Estimated by a model fitted to DFT

| compound | theory | remark | work of separation W_sep [J/m²] |
|---|---|---|---|
| Fm-3m Rh(110) on I41md TaP(001) | ML-predicted r²SCAN+rVV10 | - | 5.43 |
| cubic strontium telluride (100)/tetragonal platinum(II) sulfide (001) junction | ML-predicted r²SCAN+rVV10 | - | 0.42 |
| rhombohedral PtCoO₂(011̄2)/cubic CuAu₃(110) junction | ML-predicted r²SCAN+rVV10 | - | 1.85 |
| Fm-3m HoS(100) on Im-3m W(100) | ML-predicted r²SCAN+rVV10 | - | 2.47 |
| cubic YbIn(111)/trigonal Mg₄Nb₂O₉(0001) junction | ML-predicted r²SCAN+rVV10 | this method failed a lab check: work of separation | 1.84 |
| I4/mmm WSi2(001) on P21/c Pt5Se4(001) | ML-predicted r²SCAN+rVV10 | - | 2.05 |
| aluminum(111)/tantalum hemicarbide (011̄2) (anti-CdI2 type) interface | ML-predicted r²SCAN+rVV10 | this method has passed no lab check, and failed one on pairs that react | 3.44 |
| Pnnm Pd2B(101) on Pm-3m TmTl(110) | ML-predicted r²SCAN+rVV10 | - | 2.99 |
| tetragonal Hf₃Te₂(001)/cubic tetrairon nitride (100) junction | ML-predicted r²SCAN+rVV10 | - | 1.99 |
| triclinic CaGe₂O₅(100)/tetragonal tungsten trioxide (001) junction | ML-predicted r²SCAN+rVV10 | - | 0.71 |
| cubic calcium pyrotantalate (110)/rhombohedral RbSmO₂(101̄4) junction | ML-predicted r²SCAN+rVV10 | - | 0.91 |
| Fm-3m GdSb(100) on Fm-3m LaSe(100) | ML-predicted r²SCAN+rVV10 | - | 1.54 |
| orthorhombic Cu₂SnTe₃(010)/orthorhombic strontium zinc oxide (001) junction | ML-predicted r²SCAN+rVV10 | this method failed a lab check: work of separation | 0.99 |
| cubic ScPd₃(100)/cubic aluminum(110) junction | ML-predicted r²SCAN+rVV10 | - | 3.53 |
| tetragonal Ta₂Ni(110)/hexagonal BaAg₅(101̄0) junction | ML-predicted r²SCAN+rVV10 | - | 2.87 |
| lithium(110)/zirconium silicate (101) (zircon type) interface | ML-predicted r²SCAN+rVV10 | this method failed a lab check: a work of adhesion's change between two substrates | 1.94 |
| P63/mmc AlTi4N3(0001) on Pm-3m Ti3AlN(110) | ML-predicted r²SCAN+rVV10 | - | 3.99 |
| hexagonal NdGa₂(101̄2)/tetragonal TiGa₃(112) junction | ML-predicted r²SCAN+rVV10 | - | 2.17 |
| orthorhombic Cu₂HgSiSe₄(010)/tetragonal digallium pentatelluride (100) junction | ML-predicted r²SCAN+rVV10 | - | 0.3 |
| orthorhombic zirconium pentatelluride (010)/hexagonal Ta₄AlC₃(0001) junction | ML-predicted r²SCAN+rVV10 | - | 1.8 |
| orthorhombic titanium monosilicide (001)/cubic NdCd(110) junction | ML-predicted r²SCAN+rVV10 | - | 2.24 |
| cubic gold(111)/trigonal titanium diselenide (0001) junction | ML-predicted r²SCAN+rVV10 | - | 0.86 |
| cubic ruthenium aluminide (100)/cubic Mg₃NF₃(100) junction | ML-predicted r²SCAN+rVV10 | this method failed a lab check: work of separation | 2.77 |
| hexagonal lithium peroxide (112̄0)/cubic strontium titanate (110) junction | ML-predicted r²SCAN+rVV10 | - | 1.71 |